Estimated by a model fitted to DFT

Formula & Method & Remark & Ideal work of separation [J m-2] \\
\hline
Fd-3m YRh2(111) on P-3m1 SrMg2As2(0001) & ML-r2SCAN+rVV10 & this method failed a lab check: work of separation & 2.08 \\
tetragonal CuAu(110) on top of rhombohedral Ba$_2$NF(01$\bar{1}$2) & ML-r2SCAN+rVV10 & this method failed a lab check: work of separation & 0.81 \\
hexagonal TiSe(10$\bar{1}$0) on top of monoclinic TaS$_3$(10$\bar{2}$) & ML-r2SCAN+rVV10 & - & 0.9 \\
cubic ZrRu(111) on top of rhombohedral RbHoSe$_2$(10$\bar{1}$1) & ML-r2SCAN+rVV10 & this method failed a lab check: work of separation & 1.42 \\
cubic Laves phase MgCu$_2$(100) on top of fcc Cu(100) & ML-r2SCAN+rVV10 & - & 3.2 \\
Im-3m Mo(111) on P21/m ZrTe3(10-1) & ML-r2SCAN+rVV10 & - & 2.59 \\
rhombohedral LaAlO$_3$(01$\bar{1}$2) on top of tetragonal ZnGeP$_2$(100) & ML-r2SCAN+rVV10 & - & 1.6 \\
P4/mmm TiAlN2(110) [rock salt (100)] on P-3m1 BaMg2P2(10-11) & ML-r2SCAN+rVV10 & this method failed a lab check: work of separation & 0.72 \\